Predictions of a model fitted to DFT for materials that may not exist:

With ML-HSE06 + spin-orbit coupling, we obtain for a MgZnO (25% Mg)/AlGaN (6.25% Al) heterostructure, coherently strained to (10−10)-oriented Al0.5Ga0.5N (remark: this method failed a lab check) an electron barrier from the first layer into the second of 0.15 eV.
With ML-DFT (r2SCAN), we obtain for amorphous Ge42As8Te50 (remark: a learned potential made the glass) a static dielectric constant of 28.5.
With ML-r²SCAN+rVV10, we obtain for Re(0001) on a WO3(001) substrate (remark: this method failed a lab check) a work of separation of 1.21 J/m².
Calculations on amorphous Ca2Eu2O5 on Si with ML-r²SCAN with hybrid band edges (remark: a learned potential made the glass; this method failed a lab check) yield an electron barrier of 1.24 eV.
Calculations on monoclinic BaWO3F2 (P2_1, No. 4) with ML-DFT (r2SCAN) (remark: without LO-TO splitting) yield a highest zone-center phonon of 980 cm-1.
Calculations on monoclinic Co5Rh intermetallic (Cm, No. 8) with ML-DFT (r2SCAN) yield an estimated band gap of 0.00 eV.
With ML-hybrid DFT (HSE06), we obtain for MgGa2O4 (P2/c) an estimated band gap of 4.71 eV.
Calculations on orthorhombic lanthanum rhodium germanide (La2Rh3Ge5) (Ibam, No. 72) with ML-DFT (r2SCAN) yield a formation energy of -0.88 eV/atom.
Calculations on the RhSi/4H-SiC(000-1) metal-semiconductor junction with ML-r²SCAN with HSE06 band edges (remark: this method failed a lab check) yield an electron barrier of 1.47 eV.
With ML-hybrid DFT (HSE06), we obtain for C16H24AgCsN4O12 (I4/m) an estimated band gap of 3.94 eV.
With ML-r²SCAN with HSE06 band edges, we obtain for a V_Se center in monoclinic K2Al2SeS3 (C2, No. 5) (remark: further charges may be stable) a transition level above valence band (0/-1) of 3.91 eV.
With ML-DFT (r2SCAN), we obtain for the a-SiO2/a-HfO2 interface with Ra–La oxide interlayer (cation ratio 75:25) (remark: a learned potential made the glass; this method failed a lab check; the HfO2 is largely crystalline) a threshold shift of -1.025 V.
With ML-DFT (r2SCAN), we obtain for a neutral Ti vacancy in InTi3N2 (P63/mmc) (Ti-rich) a formation energy of 2.54 eV.
Calculations on Mg3FeRhO6 (Cm) with ML-r²SCAN, with HSE06's ε∞ yield a static dielectric constant of 11.4.
With ML-DFT (r2SCAN), we obtain for V in Co at 650 K a free energy of segregation to grain boundaries of -0.18 eV.
Calculations on a dilute Ni solute in Mn (I41/amd) with ML-DFT (r2SCAN) yield a heat of solution from its element of -0.42 eV.